# Learned estimates of DFT results (not simulated directly)

[ML-hybrid DFT (HSE06)] Li3MgF6 (001) surface [P2_1/c], from the bulk band edges: valence band maximum below the vacuum level = 9.78 eV
[ML-hybrid DFT (HSE06)] MgCoSnF6 (010) surface [P312], from the bulk band edges: valence band maximum below the vacuum level = 6.81 eV
[ML-r²SCAN+rVV10] Ba6Sr3Ti4S23 [P21/c], (010) surface, from the bulk band edges: valence band maximum below the vacuum level = 4.92 eV
[ML-hybrid DFT (HSE06)] Ba4GeSiAs8 [I-4], (100) surface, from the bulk band edges: valence band maximum below the vacuum level = 4.14 eV
[ML-hybrid DFT (HSE06)] CsNaGaO4·2H2O (101) surface [P2_12_12_1], from the bulk band edges: valence band maximum below the vacuum level = 6.29 eV
[ML-hybrid DFT (HSE06)] K2Ca(SO4)2 (0001) surface [R-3m], from the bulk band edges: valence band maximum below the vacuum level = 6.05 eV
[ML-hybrid DFT (HSE06)] MgF2 (210) surface [Fm-3m], from the bulk band edges: valence band maximum below the vacuum level = 10.54 eV
[ML-hybrid DFT (HSE06)] Ca3In2As2P2 [P-1], (010) surface, from the bulk band edges: valence band maximum below the vacuum level = 3.93 eV
[ML-DFT (r2SCAN)] SrSnSiO5 [C2/c], (010) surface, from the bulk band edges: valence band maximum below the vacuum level = 7.34 eV
[ML-DFT (r2SCAN)] Ba2HfF8 (100) surface [Pnma], from the bulk band edges: valence band maximum below the vacuum level = 8.04 eV
[ML-hybrid DFT (HSE06)] CuPCN [Pnma], (111) surface, from the bulk band edges: valence band maximum below the vacuum level = 6.14 eV
[ML-hybrid DFT (HSE06)] Ca3LaZnH3O7 (01-15) surface [R-3m], from the bulk band edges: valence band maximum below the vacuum level = 5.51 eV
[ML-DFT (r2SCAN)] AgSnO(PO4) [C2/c], (100) facet, from the bulk band edges: valence band maximum below the vacuum level = 6.22 eV
[ML-DFT (r2SCAN)] Y4O(NO3)(OH)9 (10-1) surface [P2_1], from the bulk band edges: valence band maximum below the vacuum level = 6.40 eV
[ML-hybrid DFT (HSE06)] beta-Na2UO4 (110) surface [Pbca], from the bulk band edges: valence band maximum below the vacuum level = 6.42 eV
[ML-hybrid DFT (HSE06)] K2NbF6 (0001) surface [P-3m1], from the bulk band edges: valence band maximum below the vacuum level = 4.13 eV
[ML-DFT (r2SCAN)] CaZnO2 [R-3m], (0001) surface, from the bulk band edges: valence band maximum below the vacuum level = 5.34 eV
[ML-hybrid DFT (HSE06)] BaAu2GeS4 (010) surface [Pban], from the bulk band edges: valence band maximum below the vacuum level = 5.37 eV
[ML-r²SCAN+U] CoFe2Sc2O7 (11-20) surface [P6_3mc], from the bulk band edges: valence band maximum below the vacuum level = 5.27 eV
[ML-r²SCAN+U] CaV4O6 (111) surface [C2/c], from the bulk band edges: valence band maximum below the vacuum level = 3.05 eV
[ML-hybrid DFT (HSE06)] La2AlGa7Se24 [P2/c], (111) surface, from the bulk band edges: valence band maximum below the vacuum level = 5.80 eV
[ML-hybrid DFT (HSE06)] orthorhombic metaboric acid (H3B3O6), (110) facet, from the bulk band edges: valence band maximum below the vacuum level = 9.35 eV
[ML-hybrid DFT (HSE06)] RbK2AsO4 (110) surface [I-42m], from the bulk band edges: valence band maximum below the vacuum level = 5.43 eV
[ML-DFT (r2SCAN)] Cs2ZrAs2 (121) surface [Ibam], from the bulk band edges: valence band maximum below the vacuum level = 2.32 eV